Surrogate-model predictions

formula; theory; work of interfacial separation [J/m^2]
HfRu(110) on V2GaC(0001); surrogate r²SCAN+rVV10; 4.84